Estimates, from a fitted model

Columns: ML-estimated C_11 [GPa]; ML-estimated thermal conductivity [W m⁻¹ K⁻¹]; ML-estimated linear thermal expansion coefficient [10⁻⁶/K]
TaN0.47C0.47 | 620 47 7.3
Mn5Ge | 149 7.5 18
PdRu | 372 80 9
strontium copper titanium oxide Sr0.95Cu0.01Ti0.99O3 | 312 10 10
Ca3In2Ge3O12 | 225 5.1 7.6
Ti0.8Cu0.2B1.97 | 580 56 7.8
rubidium lithium chloride Rb0.74Li0.26Cl | 35.9 1.2 40
lead magnesium niobium oxide PbMg0.17Nb0.83O3 | 153 1.2 7.4
YNi2B2N | 318 24 9
V-In compound V0.8In0.2 | 215 7.7 9
LuCu | 132 43 15
Mo-Cu compound Mo0.1Cu0.9 | 202 29 14
Mn0.98Co0.003Mg0.007Ca0.01CO3 | 223 4.0 13
Al-Sn compound Al3Sn7 | 83 29 17
Mg0.99Mn0.01O2H2 | 159 16 14
rubidium scandium fluoride Rb3ScF6 | 64 1.3 25
CrZn22 | 133 46 24
BaCaV2Ag2O8 | 124 1.3 11
YLi2B2C | 235 20 10
Ga-Sn compound Ga0.85Sn0.15 | 76 44 21
SbInF6 [R-3, #148] | 29.2 1.2 28
SbF2 | 45.0 1.8 24
Cd-Pt compound CdPt2 | 267 36 11
ordered Cs0.5K0.5Cl | 37.9 1.4 40